Predictions of a model fitted to DFT for possibly hypothetical materials (not calculations).

formula  functional  Schottky barrier to the conduction band [eV]
fluorite-structured lead fluoride (111)–tin (100) interface  ML-r2SCAN+rVV10 with HSE06 band edges  2.12
β-YF3-structured yttrium fluoride (001)–copper (111) interface  ML-r2SCAN+rVV10 with HSE06 band edges  4.50
scheelite-structured calcium molybdate (112)–CuAu (101) interface  ML-r2SCAN+rVV10 with HSE06 band edges  0.97
rock salt-structured strontium oxide (110)–nickel (111) interface  ML-r2SCAN+rVV10 with HSE06 band edges  1.85